Surrogate-model predictions

Crystal	Method	Remark	Work per unit area to separate the interface into two free surfaces [J m⁻²]
PtGe₂(110) deposited on TaAs(101)	ML-r2SCAN+rVV10	-	2.2
P-6m2 MoC(11-20) on I-42d SiO2(101)	ML-r2SCAN+rVV10	this method failed a lab check: work of separation	2.3
P63/mmc Pm(0001) on R-3 CrI3(0001)	ML-r2SCAN+rVV10	this method failed a lab check: work of separation	1.5
PbF₂(111) deposited on Mg₂NF(101)	ML-r2SCAN+rVV10	-	1